Calculated results with some random noise added

## monoclinic hafnium dioxide in P21/c, Hf-site Si paired with Hf-site La
approximate DFT-HSE06 results
trap level E_t − E_v (0/-): 1.05 eV